Formula; Space group; System; Theory; Ionization energy [eV]
BaRa3Li8S8; Pnma; (101) surface, from the bulk band edges; ML-DFT-HSE06; 4.9
ZrO(SeO₄); C2/c, #15; (001) surface, from the bulk band edges; ML-DFT-r2SCAN; 8.7
Ba₃GaS₄Cl (011); Pnma, #62; from the bulk band edges; ML-r2SCAN+rVV10; 4.7
Sr₃As₄ (100); Fdd2, #43; from the bulk band edges; ML-DFT-HSE06; 4.0
C10H14CdN4O4; P-1; (001) surface, from the bulk band edges; ML-DFT-HSE06; 6.7
As2O2S; R-3m; (01-12) surface, from the bulk band edges; ML-DFT-HSE06; 6.0
Cs₂H₂Cl₃F (011); Fmm2, #42; from the bulk band edges; ML-DFT-r2SCAN; 6.7
Rb₂GeS₃ (101); Pnma, #62; from the bulk band edges; ML-DFT-HSE06; 4.9
Ta₂Pt₃S₈ (100); Pbam, #55; from the bulk band edges; ML-DFT-r2SCAN; 5.6
CdHgSeSO₈ (201); Pbam, #55; from the bulk band edges; ML-DFT-HSE06; 8.8
dipotassium carbonate (K₂CO₃); C2/c, #15; (101̄) surface, from the bulk band edges; ML-DFT-HSE06; 5.0
MgGa₃Te₄ (202̄1); P3̄m1, #164; from the bulk band edges; ML-DFT-r2SCAN; 4.9
K₂CaF₄ (111); Pbam, #55; from the bulk band edges; ML-DFT-r2SCAN; 7.0
SrV₂Zn₄CoO₁₁ (110); P2₁/c, #14; from the bulk band edges; ML-DFT-r2SCAN; 6.1
HfS3; P21/m; (001) surface, from the bulk band edges; ML-r2SCAN+rVV10; 6.3
Ba₂PdIrO₆ (100); C2/m, #12; from the bulk band edges; ML-DFT-HSE06; 3.5